Machine-learning estimates, not calculations

## SiC (P63mc), W migration by the interstitial mechanism, 4H, charge +3
estimated DFT-HSE06 results
migration barrier: 2.42 eV